Approximate values from a learned model:

Task: estimate the ML-r²SCAN+rVV10 result for BiScS2 in P1 (remark: without LO-TO splitting).
Answer: highest-frequency Γ mode without LO–TO splitting 342 cm⁻¹

Q: What does ML-DFT-r2SCAN give for Ta3Ni on amorphous ZrO2 with 7 O/nm² between them (remark: a learned potential made the glass)?
A: The unrelaxed work of adhesion is 3.04 J/m2.

Task: estimate the ML-DFT-r2SCAN result for silicon(110) with a dicobalt silicide overlayer.
Answer: interface energy 0.73 J/m2

Task: estimate the ML-DFT-r2SCAN result for YGaMoO6 in I422.
Answer: ion-clamped dielectric constant (r²SCAN) 4.38

Q: What does ML-DFT-HSE06 give for amorphous gallium-germanium-arsenic-tellurium (22 at.% Ga, 13 at.% Ge, 55 at.% As and 10 at.% Te) (remark: a learned potential made the glass)?
A: The predicted electronic band gap ignoring tail states is 1.72 eV.

Task: estimate the ML-DFT-r2SCAN result for Y7Rh2Se2 in Imm2.
Answer: incompressibility 69 GPa

Task: estimate the ML-r²SCAN+rVV10 with HSE06 band edges result for P6/mmm HfB2(10-11) on P42/mnm TiO2(100) (remark: this method failed a lab check).
Answer: Schottky barrier height for electrons 0.53 eV

Q: What does ML-DFT-r2SCAN give for KCu2SiF8 in P-1?
A: The predicted energy gap is 0.00 eV.

Q: What does ML-r²SCAN with HSE06 band edges give for germanium(111) with an Ir2Si overlayer (remark: this method failed a lab check)?
A: The Schottky barrier height for electrons is 0.71 eV.

Q: What does ML-r²SCAN+rVV10 give for LiW3Re3S8 in P1?
A: The incompressibility is 78 GPa.

Q: What does ML-r²SCAN+rVV10 give for BaIn2P2 in P2_1/c?
A: The hole effective mass is 0.85 m₀.

Task: estimate the ML-r²SCAN+rVV10 result for orthorhombic germanium monosulfide (100) grown on tetragonal Ca2ZnN2(001) (remark: this method failed a lab check).
Answer: work of separation per unit area 0.82 J/m2